Estimates, from a fitted model

For each compound: ML-estimated band gap [eV]; ML-estimated formation enthalpy [eV/atom]; ML-estimated volume per atom [Å³]; ML-estimated total thermal conductivity [W/(m K)]
TeH2 | 3.23 0.10 20.9 4.76
CaSr2N2 | 1.82 -0.79 20.6 2.43
NTe2 | 0.98 0.46 24.3 2.55
CuSiN2 (Pna2_1) | 2.68 -0.53 10.11 14.0
Cs2BeSe2H4O2 | 3.85 -1.26 19.77 0.93
Y0.45Ho0.55VO4 (I4_1/amd) | 3.66 -3.18 13.30 7.3
Sn3MgK2Se8 (P2_12_12_1) | 1.92 -0.82 30.4 0.72
Tl0.9K2.1SbO3 | 2.84 -1.51 21.4 1.07
Zn2Y3Sb3O14 | 4.26 -2.55 12.09 2.51
LiCaP0.9V0.1O4 | 4.48 -2.98 11.71 2.82
Ga3Te2.45Se0.55 (C2/m) | 1.61 -0.57 28.7 4.73
Cs9Ce4F21 | 4.08 -3.59 23.5 0.96
Ba0.24Sr3.76Ru3O10 | 0.40 -2.19 12.74 2.80
VAlO4 | 3.34 -2.80 11.49 4.45
NaInS0.2Se1.8 | 2.54 -0.97 24.1 0.94
ScK3Cl6 (Fm-3m) | 5.28 -2.35 29.5 1.42